Machine-learning estimates, not calculations

compound, space group, case, functional, result
bixbyite In2O3, Ia-3, S on O's site next to Sr on In's site, ML-estimated HSE, binding energy (positive if they attract) (S_O(+4) + Sr_In(-1) → S_O–Sr_In(+3)) 2.14 eV
BN, F-43m, tantalum–lutetium complex (Ta_B–Lu_B), estimated HSE, binding energy (positive if they attract) (between neutral defects) 0.77 eV
rutile GeO₂, -, lithium–chlorine complex (Liᵢ–Cl_O), ML-estimated HSE, binding energy (positive if they attract) (Fermi level at mid-gap) -0.23 eV
zinc-blende InP, F-43m, tungsten–chlorine complex (W_In–Cl_P), estimated HSE, binding energy (positive if they attract) (Cl_P(0) + W_In(0) → Cl_P–W_In(0)) 0.98 eV